Values estimated by a neural network for materials that may not exist.

When Nb3Cu5Ni5Pd2Rh5 (P3m1) is calculated with ML-r²SCAN, the shear modulus G is 82 GPa. When the (20-1) surface of Ra2O2(O2) (C2/m) is calculated with ML-r²SCAN, the ionization potential (IP) is 4.08 eV.